# Neural-network predictions for possibly hypothetical materials

| compound | symmetry | system | functional | remark | result |
|---|---|---|---|---|---|
| non-crystalline SiO$_2$-TiO$_2$-P$_2$O$_5$ (27.9 mol% TiO$_2$ and 11.7 mol% P$_2$O$_5$, balance SiO$_2$) | - | - | ML-r²SCAN with HSE06's shift | a learned potential made the glass; this method failed a lab check | estimated Tauc gap 4.6 eV |
| C9H11Cd2NO13 | P-1 | - | ML-r²SCAN+rVV10 | - | mean electron mass 8 m_e |
| Na2GdAsSeS3 | P21 | (10-3) surface | ML-r²SCAN+rVV10 | - | surface energy 0.5 J/m2 |
| BaPbAl$_4$O$_8$ | Imm2 | - | ML-DFT (r2SCAN) | - | hole mass 5 m_e |